The following values are all machine-learning estimates of the named functional's results, rather than calculations or measurements. Some random noise has been added.

The ML-HSE number for the attachment energy (one extra neutral interstitial joining a neutral cluster, positive if bound) of a complex of one vacancy and one Bi on adjoining lattice sites in diamond cubic Si (Fd-3m) after capturing the Au_i defect is 4.60 eV.
In this work, the trap binding energy (last interstitial only, all species neutral, positive if trapped) for niobium at an interstitial site trapped by a vacancy whose nearest neighbours include one As in diamond cubic silicon at the ML-HSE level is 3.2 eV.
In the case of a vacancy of Si next to Cr on Si's site in zinc-blende SiGe (F-43m, an ordered alloy), the binding energy for neutral pair from neutral constituents (> 0 is attractive) from ML-HSE is about 0.4 eV.
ML-HSE | P on Ge's site next to Sc on Si's site in zinc-blende SiGe (F-43m, an ordered alloy) | binding energy (positive if they attract) (between neutral defects) | about 2.09 eV
The total binding energy (energy released on assembling the neutral cluster from isolated neutral defects) that ML-HSE assigns to a vacancy with one S and two Sb on neighbouring lattice sites in diamond cubic Si (Fd-3m) is about 6.25 eV.
The table lists the ML-HSE incremental binding energy (separate cluster and interstitial minus the combined complex, all neutral) for a complex of one vacancy and four Se on adjoining lattice sites in Si with an interstitial nitrogen atom attached as about 0.3 eV.
Note that the ML-HSE binding energy (positive if they attract) (between neutral defects) for a substitutional rhenium dopant paired with a substitutional fluorine dopant in Si is 2.76 eV.
